{"compound": "amorphous La57Si23Al20 oxide", "method": "an ML model of a learned potential", "density [g/cm³]": 4.95}
{"compound": "Ge with an a-Al₀.₇Lu₀.₃P₁.₂Sr₀.₃ overlayer", "method": "ML-r2SCAN with hybrid band edges", "remark": "a learned potential made the glass; this method failed a lab check", "conduction band offset (barrier for electrons) [eV]": 1.59}
{"compound": "Nd₃GdAl₄O₁₂ (neodymium gadolinium aluminum oxide)", "space_group": "#6", "method": "ML-HSE06", "remark": "4f levels left out", "predicted energy band gap [eV]": 6.29}
{"compound": "Si/Ge₀.₉₀₆₂₅Sn₀.₀₉₃₇₅ heterojunction (substrate: In₀.₁₂₅Ga₀.₈₇₅P(110))", "method": "ML-HSE06 + SOC", "remark": "this method failed a lab check", "ΔEv (Si relative to Ge₀.₉₀₆₂₅Sn₀.₀₉₃₇₅) [eV]": -1.17}
{"compound": "amorphous GeSbSe (atomic ratio Ge:Sb:Se = 15:17:68)", "method": "an ML model of a learned potential", "density [g/cm³]": 4.54}
{"compound": "amorphous Si–La–Sc–O (23.3 at.% Si, 9.2 at.% La, 2.8 at.% Sc and 64.7 at.% O)", "method": "an ML model of a learned potential", "density [g/cm³]": 3.49}
{"compound": "ZrV2C3", "space_group": "P-3m1", "method": "ML-r2SCAN", "shear modulus [GPa]": 197}
{"compound": "intermetallic Rh₂HfIn(111) slab", "space_group": "#225", "method": "ML-r2SCAN", "surface formation energy [J m-2]": 1.85}
{"compound": "amorphous As75Al21Ti4 oxide", "method": "ML-HSE06", "remark": "a learned potential made the glass", "predicted band gap (tail states included) [eV]": 4.56}
{"compound": "amorphous AsSe (atomic ratio As:Se = 56:44)", "method": "ML-HSE06", "remark": "a learned potential made the glass", "predicted band gap excluding tail states [eV]": 2.02}
{"compound": "NdPdBi(110) on top of cubic C(100)", "method": "ML-r2SCAN+rVV10 with HSE06 band edges", "remark": "4f levels left out", "ΔEv (NdPdBi relative to C) [eV]": 1.23}
{"compound": "AuSn(101̄1)/Zn₂SnO₄(001) [spinel (100)] Schottky contact, fit 3", "method": "ML-r2SCAN+rVV10 with HSE06 band edges", "remark": "this method failed a lab check", "barrier height ΦBn [eV]": 0.24}
{"compound": "WRe on top of a-HfO₂", "method": "ML-r2SCAN", "remark": "a learned potential made the glass", "work of separation W_sep without relaxation [J m-2]": 2.96}
{"compound": "FePS", "space_group": "P21/c", "system": "I on S's site, in the growth that favours it most", "method": "ML-r2SCAN with HSE06 band edges", "remark": "further charges may be stable", "defect formation energy E^f for a mid-gap Fermi level [eV]": 3.44}
{"compound": "SnBrCl₃(010) slab", "space_group": "#36", "method": "ML-r2SCAN+rVV10", "surface formation energy [J m-2]": 0.06}
{"compound": "intermetallic Ba₂NiRhZn₆", "space_group": "#166", "method": "ML-r2SCAN", "unscreened plasma frequency [eV]": 3.01}